Neural-network predictions for known or invented materials (not calculations)

## In4Pt4Sr3 (space group I-43m)
ML-DFT-LDA results
incompressibility: 88 GPa